Estimated by a model fitted to DFT

Formula	Symmetry	Case	Functional	Remark	Result
alpha-quartz silicon(IV) oxide	-	pair made of a substitutional aluminum impurity at the silicon site and a substitutional rhenium impurity at the silicon site (AlSi–ReSi)	ML-estimated HSE06 hybrid DFT	shallow levels aren't counted	transition level below conduction band (0/-1) 2.49 eV
4H-carborundum	P6₃mc	pair made of a substitutional arsenic impurity at the silicon site and the lithium interstitial (As_Si–Liᵢ)	ML-HSE06 hybrid DFT	-	binding energy (positive if they attract) (As_Si(+1) + Li_i(+1) → As_Si–Li_i(+2)) -0.39 eV
ferroelectric orthorhombic hafnium(IV) oxide	-	pair made of a substitutional beryllium impurity at the hafnium site and the chromium interstitial (Be_Hf–Crᵢ)	estimated HSE06 hybrid DFT	-	binding energy (positive if they attract) (between neutral defects) 6.48 eV
corundum (aluminum(III) oxide)	-	pair made of a substitutional chlorine impurity at the oxygen site and a substitutional tin impurity at the aluminum site (ClO–SnAl)	ML-estimated HSE06 hybrid DFT	shallow levels aren't counted	transition level below conduction band (+2/0) 2.99 eV
β-gallium sesquioxide	-	pair made of a substitutional lanthanum impurity at the gallium site and a substitutional silicon impurity at the gallium site (LaGa–SiGa)	surrogate HSE06 hybrid DFT	-	binding energy (positive if they attract) (La_Ga(0) + Si_Ga(+1) → La_Ga–Si_Ga(+1)) 0.16 eV